Estimates, from a fitted model

Columns: ML-estimated highest Γ-point phonon frequency [cm⁻¹]; ML-estimated incompressibility [GPa]
Cs3Ce2PdI6Br7 223, 10.3
W2Sn2C (P63/mmc, No. 194) 666, 145
Eu6DyH3O12 1238, 118
Cu5Ni5B2 611, 188
Rb2AgSc0.99Ti0.01F6 538, 48.7
NaIr(SeO4)2 (C2/m, No. 12) 939, 41.1
Cs2Fe2Ag2HgCl12 348, 21.3
La2O6PbSn 651, 127
Ca0.1Mg0.9SiN2 996, 175
CaCoO2 609, 109
Na14Ta2(N2S)3 670, 42.5
MgAl2Se5 389, 45.0
Rb5Yb3CrO10 729, 66
BaCo2(NbO4)2 863, 101
Zn1.94Co0.06SiO4 967, 134
RbP3 610, 12.9